## AgTaO(SO3)2 (Cmcm, No. 63)
ML-r2SCAN and r2SCAN+rVV10 results
static dielectric constant κ: 18

## K2TcF6 (potassium hexafluorotechnetate(IV)) (Fm-3m, No. 225)
ML-r2SCAN meta-GGA results
static dielectric constant κ: 5.5

## Tl2SiSe3 (P-1, No. 2)
ML-r2SCAN and r2SCAN+rVV10 results
static dielectric constant κ: 20

## AgNiF3 (P-1, No. 2)
ML-r2SCAN and HSE06 results
static dielectric constant κ: 7

## ScZn2TaO6 (P-1, No. 2)
ML-r2SCAN meta-GGA results
static dielectric constant κ: 23

## Pb2LuInSe5 (Cmc2_1, No. 36)
ML-r2SCAN and r2SCAN+rVV10 results
static dielectric constant κ: 38

## KGeSbSe5 (C2/c, No. 15)
ML-r2SCAN meta-GGA results
static dielectric constant κ: 19

## Sr2TmTaO6 (Imm2, No. 44)
ML-PBE0 results
static dielectric constant κ: 30

## KUCl3 (C2/c, No. 15)
ML-r2SCAN+U+rVV10 and HSE06 results
static dielectric constant κ: 7

## NaSc3S5 (C2/m, No. 12)
ML-r2SCAN+rVV10 results
static dielectric constant κ: 20

## KCu2O2 (Pnma, No. 62)
ML-r2SCAN and HSE06 results
static dielectric constant κ: 7

## Pb2Gd22O35 (P2/m, No. 10)
ML-r2SCAN meta-GGA results
static dielectric constant κ: 23

## Sr2TiTeO6 (P2_1/c, No. 14)
ML-r2SCAN+U and HSE06 results
static dielectric constant κ: 54

## Ba2ThO4 (Pbam, No. 55)
ML-r2SCAN meta-GGA results
static dielectric constant κ: 19

## Ca2Gd2O5 (C2/m)
ML-r2SCANh results
static dielectric constant κ: 17

## Re4Ni3I2O22 (Pa-3)
ML-r2SCAN+U results
static dielectric constant κ: 7